{"formula": "Y2O11", "sg": "Amm2, #38", "xc": "ML-r2SCAN+D4", "formation enthalpy [eV atom⁻¹]": -1.25}
{"formula": "Ga0.3125Al0.6875N–AlSb heterointerface on a (0001) GaN substrate", "xc": "ML-HSE06+SOC", "remark": "this method failed a lab check", "VBO (Al0.6875Ga0.3125N − AlSb) [eV]": -2.00}
{"formula": "GaAs–Si0.21875Ge0.6875Sn0.09375 heterointerface on a (110) ZnSe substrate", "xc": "ML-HSE06+SOC", "remark": "this method failed a lab check", "VBO (GaAs − Si0.21875Ge0.6875Sn0.09375) [eV]": -0.63}
{"formula": "SrZn6Pd7F42", "sg": "R-3, #148", "case": "point defect Br_{Sr}, in the growth environment that most promotes this defect", "xc": "ML-r2SCAN with HSE06 band edges", "remark": "further charges may be stable", "midgap formation energy [eV]": 1.30}
{"formula": "Sc3Al2", "sg": "P4/mmm, #123", "xc": "ML-DFT-r2SCAN", "estimated energy gap [eV]": 0.00}
{"formula": "UIrSi3", "sg": "I4mm, #107", "case": "point defect V_{Ir} (q = 0), Ir-rich", "xc": "ML-DFT-r2SCAN", "formation energy E_f [eV]": 3.67}
{"formula": "La(111) on ZrO2(−111) (baddeleyite type)", "xc": "ML-r2SCAN+rVV10 with HSE06 band edges", "Φ_Bn [eV]": 0.84}
{"formula": "Sb(0001) on antifluorite-type Li2O(111)", "xc": "ML-r2SCAN+rVV10", "remark": "this method failed a lab check", "separation work [J m⁻²]": 0.28}
{"formula": "Tb2MgS4", "sg": "Fd-3m", "case": "neutral Mg vacancy, Mg-rich", "xc": "ML-r2SCAN+rVV10", "formation energy E_f [eV]": 6.36}
{"formula": "Pt", "sg": "Fm-3m", "case": "dilute Al solute", "xc": "ML-DFT-r2SCAN", "solution energy E_sol (elemental solute reference) [eV]": -2.96}
{"formula": "NiPd3", "sg": "Cmmm, #65", "xc": "ML-DFT-r2SCAN", "mean linear CTE at room temperature [10⁻⁶/K]": 12.9}
{"formula": "Hg3ZrSe2Br6", "sg": "P21/c, #14", "xc": "ML-r2SCAN+rVV10", "bulk modulus B_0 [GPa]": 21.5}
{"formula": "Mg2(BO3)F", "sg": "R-3c, #167", "xc": "ML-r2SCAN+rVV10", "modulus of rigidity [GPa]": 56}
{"formula": "Sc4RhZn3", "sg": "P4/mmm, #123", "case": "(104) facet", "xc": "ML-DFT-r2SCAN", "work function φ [eV]": 3.85}
{"formula": "SrZrGe2O7", "sg": "C2, #5", "xc": "ML-DFT-r2SCAN", "high-frequency dielectric constant ε_∞": 3.45}
{"formula": "Bi2Re2O9", "sg": "Pbcn, #60", "xc": "ML-DFT-r2SCAN", "estimated energy gap [eV]": 0.00}